ML-r²SCAN with HSE06 band edges predicts that a Nb-for-Ce substitution (Nb<sub>Ce</sub>) in MgCeN<sub>2</sub> (space group I4<sub>1</sub>/amd, tetragonal) (under the most favorable growth conditions for the defect) (remark: further charges may be stable) has a formation energy with Fermi level in mid gap of 0.70 eV.
an ML model of the study of a defect (r²SCAN, against HSE06's band edges) gives interstitial H (H<sub>i</sub>) in SiC (space group F-43m, cubic) (remark: further charges may be stable) a defect's formation energy in mid-gap, under the growth that favours it of 2.38 eV.
ML-r²SCAN with HSE06 band edges predicts that S on N's site in Ca4MgSi2N6 (space group Fddd) (in the growth that favours it most) (remark: further charges may be stable) has a formation energy with Fermi level in mid gap of 2.27 eV.
ML-r²SCAN+rVV10 with HSE06 band edges predicts that a N-for-Se substitution (N<sub>Se</sub>) in Sr<sub>2</sub>Ge<sub>2</sub>Se<sub>5</sub> (space group P2<sub>1</sub>/c, monoclinic) (under the most favorable growth conditions for the defect) (remark: further charges may be stable) has a formation energy with Fermi level in mid gap of 2.34 eV.
an ML model of the study of a defect (r²SCAN+rVV10, against HSE06's band edges) predicts that interstitial H (H<sub>i</sub>) in ordered GeTe<sub>0.25</sub>S<sub>0.75</sub> (space group R3m, rhombohedral) (remark: further charges may be stable) has a defect's formation energy in mid-gap, under the growth that favours it of 1.25 eV.
ML-r²SCAN with HSE06 band edges gives an Y-on-Sr antisite defect (Y<sub>Sr</sub>) in SrY<sub>2</sub>O<sub>4</sub> (space group P2<sub>1</sub>/c, monoclinic) (under the most favorable growth conditions for the defect) (remark: further charges may be stable) a formation energy with Fermi level in mid gap of -1.14 eV.
ML-r²SCAN with HSE06 band edges gives a Rb-for-Ra substitution (Rb<sub>Ra</sub>) in Ra<sub>2</sub>SrWO<sub>6</sub> (space group R-3, rhombohedral) (under the most favorable growth conditions for the defect) (remark: further charges may be stable) a formation energy with Fermi level in mid gap of -0.02 eV.
ML-r²SCAN+rVV10 with HSE06 band edges gives a Ga vacancy defect (Vac<sub>Ga</sub>) in LaGa<sub>3</sub>SnS<sub>7</sub> (space group P2<sub>1</sub>/c, monoclinic) (under the most favorable growth conditions for the defect) (remark: further charges may be stable) a formation energy with Fermi level in mid gap of 1.20 eV.
ML-r²SCAN with HSE06 band edges predicts that a F-for-O substitution (F<sub>O</sub>) in trippkeite CuAs<sub>2</sub>O<sub>4</sub> (under the most favorable growth conditions for the defect) (remark: further charges may be stable) has a formation energy with Fermi level in mid gap of 0.71 eV.
an ML model of the study of a defect (r²SCAN, against HSE06's band edges, with one trapped carrier's self-interaction removed) gives interstitial Li (Li<sub>i</sub>) in MnO<sub>2</sub> (space group P3<sub>2</sub>21, trigonal) (remark: further charges may be stable) a defect's formation energy in mid-gap, under the growth that favours it of -0.31 eV.
an ML model of the study of a defect (r²SCAN, against HSE06's band edges) gives a Mg-for-Ga substitution (Mg<sub>Ga</sub>) in Ga<sub>2</sub>O<sub>3</sub> (space group C2/m, monoclinic) (remark: further charges may be stable) a defect's formation energy in mid-gap, under the growth that favours it of 1.07 eV.